Surrogate-model predictions for materials that may not exist

[ML-r²SCAN+rVV10] monolayer PdSe2 on Ti(10-11): unrelaxed work of separation W_sep = 6.4 J/m²
[ML-r²SCAN+rVV10] Sn(100) contact to ML SnSe2: unrelaxed work of separation W_sep = 0.7 J/m²
[ML-r²SCAN+rVV10] monolayer ZrS2 on IrTe2: unrelaxed work of separation W_sep = 0.3 J/m²
[ML-r²SCAN+rVV10] monolayer Sb2Te3 on ZrSiTe: unrelaxed work of separation W_sep = 0.3 J/m²
[ML-r²SCAN+rVV10] Ta2Se contact to ML MoSSe (Se side down): unrelaxed work of separation W_sep = 0.3 J/m²
[ML-r²SCAN+rVV10] ZrSiS contact to ML α-In2Se3 (octahedral In down): unrelaxed work of separation W_sep = 0.3 J/m²
[ML-r²SCAN+rVV10] monolayer MoSSe (Se side down) on TiS2: unrelaxed work of separation W_sep = 0.3 J/m²
[ML-r²SCAN+rVV10] monolayer MoSe2 on Ni(110): unrelaxed work of separation W_sep = 1.4 J/m²
[ML-r²SCAN+rVV10] Ir(100) contact to ML GaS: unrelaxed work of separation W_sep = 1.4 J/m²
[ML-r²SCAN+rVV10] monolayer WSe2 on W(100): unrelaxed work of separation W_sep = 1.6 J/m²
[ML-r²SCAN+rVV10] NiAl(110) contact to ML MoS2: unrelaxed work of separation W_sep = 0.8 J/m²
[ML-r²SCAN+rVV10] Ni(111) contact to ML SnO: unrelaxed work of separation W_sep = 1.8 J/m²